Properties predicted by machine learning for known or invented materials:

AgHC2O2 (P21/c) by ML-r2SCAN+rVV10 => hole mass 2.64 m_e
SbTeBr (P3m1) by ML-r2SCAN+rVV10 => hole mass 0.59 m_e